Task: estimate the ML-r²SCAN result for the (010) surface of Ce2Ir2SeO in Amm2.
Answer: electron work function 3.20 eV

Task: estimate the ML-r2SCAN+rVV10 result for the Mg(0001)/SnO2(101) interface (remark: this method failed a lab check).
Answer: interfacial work of separation 3.31 J/m2

Task: estimate the ML-r2SCAN+rVV10 result for cubic MgAg(100) grown on cubic HfN(100) (remark: this method failed a lab check).
Answer: interfacial work of separation 1.71 J/m2

Task: estimate the ML-r2SCAN+rVV10 result for the Au(111)/NiSi(011) interface (remark: this method failed a lab check).
Answer: interfacial work of separation 2.49 J/m2

Task: estimate the ML-r²SCAN result for barium strontium oxide (BaSr2O3) in P-3m1, no. 164.
Answer: mean linear CTE at room temperature 13.5 ×10⁻⁶ K⁻¹

Q: What does ML-r2SCAN+rVV10 give for orthorhombic LuCrO3?
A: The electron effective mass is 1.48 m₀.

Q: What does ML-r²SCAN give for barium palladium oxide (Ba4PdO6) in R-3c, no. 167 (evaluated at temperature T = 300 K)?
A: The lattice thermal conductivity without isotope scattering is 2.88 W/(m K).

Q: What does ML-r²SCAN give for calcium aluminum oxide (Ca3Al4O9) in R3, no. 146?
A: The hole effective mass m_p* is 9.3 m₀.

Q: What does ML-r²SCAN give for the crystalline HfPdC2/ZrO2 interface, with 7 interfacial O atoms per nm² (remark: a learned potential made the glass; this method failed a lab check)?
A: The Φ_m,eff is 3.99 eV.

Task: estimate the ML-r²SCAN result for Ti2Al3Cu3Ni4Ru4 in P4/mmm, no. 123.
Answer: ΔE_f -0.44 eV per atom

Task: estimate the ML-r²SCAN result for the (121) surface of NbZn3Ga2 in Immm.
Answer: surface energy σ 1.25 J/m2

Task: estimate the ML-r²SCAN result for molybdenum zinc silicide (Mo4Zn3Si5) in Amm2, no. 38.
Answer: predicted band-gap energy 0.00 eV

Q: What does ML-r²SCAN give for a single Ni ↔ B site swap in La3VZn5Ni12B6 in Cmcm, no. 63 (charge: 0)?
A: The defect formation energy E_form of a closely spaced antisite pair is 1.19 eV.

Q: What does ML-r²SCAN give for cobalt zinc boride (CoZnB) in C222, no. 21?
A: The mean linear CTE at room temperature is 10.9 ×10⁻⁶ K⁻¹.

Q: What does ML-r²SCAN give for La3Ru7Fe2 in R-3m?
A: The plasma energy is 2.67 eV.

Task: estimate the ML-r²SCAN result for the Sc-Y-Pt-Ag compound ScYPt4Ag2 in P-6m2, no. 187.
Answer: K_0 148 GPa